Properties predicted by machine learning for real and hypothetical materials (not first-principles results).

ML-r2SCAN+rVV10 with HSE06 band edges run on Pd (111) contact to 1L h-BN (remark: this method failed a lab check) finished: n-type Schottky barrier = 3.26 eV